Na4Ta4Mo3WS16 (P-1, No. 2)
functional: ML-r2SCAN
static dielectric constant κ: 12

melt-quenched amorphous Ta–Ti–Ge–O (15.4 at.% Ta, 12.3 at.% Ti, 3.1 at.% Ge and 69.2 at.% O)
functional: ML-r2SCAN+rVV10
remark: a learned potential made the glass
ΔEf: -3.0 eV/atom